Machine-learning estimates, not calculations

With ML-predicted HSE06, we obtain for the first-neighbour pair formed by interstitial K and an interstitial Hf atom in baddeleyite-type HfO2 (remark: shallow levels aren't counted) a -1/-2 charge-state transition energy above the VBM of 5.64 eV.